Learned estimates of DFT results for known or invented materials

Compound; Space group; Method; Bulk modulus [GPa]
tetragonal LaSbO₄; I4₁/a, no. 88; ML-r²SCAN; 123
tetragonal La₄RhPd; P4/mcc, no. 124; ML-r²SCAN; 49
hexagonal TiB₂; P6/mmm, no. 191; ML-LDA; 284
tetragonal TbRh₂Si₂; I4/mmm, no. 139; ML-r²SCAN; 168